Rough figures, taken from calculations and perturbed at random

approximate HSE06 predicts that the 0 state of diffusing Sn interstitials in HfO2 (monoclinic) has a kinetic barrier to long-range diffusion (along [1 0 1]) of 1.82 eV.
approximate r2SCAN predicts that the +2 state of Zn_i in 3C-SiC has a rate-limiting migration barrier (in all three dimensions) of 1.56 eV.
approximate HSE06 gives the gallium vacancy beside a F_N substitution in wurtzite GaN a position of the +2/+1 level above the VBM of 0.49 eV.